Wherever a method is named below, the value is a machine-learned estimate of what it would give, not a calculation or measurement. Some random noise has been added.

With exchange and correlation described by estimated DFT-HSE06, the attachment energy (one extra neutral interstitial joining a neutral cluster, positive if bound) for diamond-cubic Ge (Fd-3m) containing N at an interstitial site attached to the dopant-decorated vacancy S2V is about 2.3 eV.
Going by estimated DFT-r2SCAN, the dopant segregation energy (positive if the dopant prefers the semiconductor interior to every interface site) for the a-Zn0.7Zr0.3O1.3/Si (001) interface with a single F interstitial (remark: an idealized interface; a learned potential made the glass) should be -1.5 eV.
The estimated DFT-HSE06 pair binding energy for neutral pair from neutral constituents (energy released on pairing) for oxygen on the sulfur site neighboring a gold interstitial in 2H-WS₂ (P6₃/mmc) is 0.69 eV.
Result for the Ti_i defect at the interface of La5Si3 on Ge (111) (remark: an idealized interface), estimated DFT-r2SCAN level, interface segregation energy (lowest-energy interface site minus semiconductor bulk site): about -2.4 eV.
The estimated DFT-HSE06 result for the binding energy (positive if they attract) (between neutral defects) of the Mnᵢ–V_{Zn} center in zincblende ZnSe (F4̄3m, No. 216) is 5.0 eV.
Estimated r²SCAN+rVV10 predicts the relaxed work of separation for a film of Os (0001) on rutile-type TiO2 (100) with 1.2e15 S atoms per square centimetre at the interface (remark: this method failed a lab check: a work of adhesion's change between two substrates) to be 0.57 J/m2.
What does estimated DFT-HSE06 give for the binding energy (positive if they attract) (between neutral defects) of a substitutional nickel impurity paired with an iron interstitial defect in diamond cubic Si (#227)? 1.85 eV.
In estimated DFT-HSE06, the neutral-state binding energy associated with an extra Co atom on the monolayer and one C atom adsorbed on the sheet on neighbouring sites in MoSe2 monolayer is 1.47 eV.
Question: For the F_i defect at the boundary between Ge (111) and a film of Yb3Ge5 (remark: an idealized interface), what is the segregation energy per dopant atom in estimated DFT-r2SCAN? Answer: -2.19 eV.
Our estimated r²SCAN+rVV10 estimate of the interfacial work of separation (both surfaces relaxed, impurity retained by the one that binds it more strongly) for Ru (0001) in contact with PbO (001) across an interface containing 12.6 S atoms per square nanometre (remark: this method failed a lab check: a work of adhesion's change between two substrates) is 0.4 J/m2.
The estimated DFT-r2SCAN functional places the interface segregation energy for one F atom in an interstitial position where Ta3Sn meets Si (110) (remark: an idealized interface) at -1.1 eV.
If you need the interface segregation energy for TiGe2 on Si (111) with the Ti_i defect at the interface (remark: an idealized interface), estimated DFT-r2SCAN gives about -0.9 eV.
The short answer is that the estimated DFT-HSE06 binding energy (positive if they attract) (between neutral defects) for a substitutional antimony impurity at the zirconium site complexed with a substitutional vanadium impurity at the zirconium site in monoclinic zirconium oxide (#14) is 0.8 eV.
The estimated DFT-HSE06 prediction for the binding energy (neutral defects, energy released on pairing) of Re on Ge's site next to Sc on Ge's site in zinc-blende SiGe (F-43m, an ordered alloy) is about 1.0 eV.
With exchange and correlation described by estimated DFT-r2SCAN, the interfacial segregation energy for the Hf5Ge3 (Mn5Si3 type)/SiGe (110) interface with Mg on a host lattice site (remark: an idealized interface) is -2.07 eV.
For reference, the estimated DFT-r2SCAN interface segregation energy (referenced to the dopant inside the semiconductor, negative if the best interface site attracts it) for Cr at an interstitial site at the interface of Si (111) with an overlayer of Yb (remark: an idealized interface) is -0.7 eV.
In the estimated DFT-r2SCAN description of the Ag (001)/Sr-terminated SrHfO3 (010) junction incorporating 6.0 B atoms per square nanometre (remark: not checked against measurements), the work of separation after relaxation is about 1.4 J/m2.
The estimated DFT-r2SCAN prediction for the segregation energy (negative when the best interface site is more stable than a site inside the semiconductor) of an interstitial Pt atom at the plane of contact between WSi2 and Ge (110) (remark: an idealized interface) is -3.0 eV.
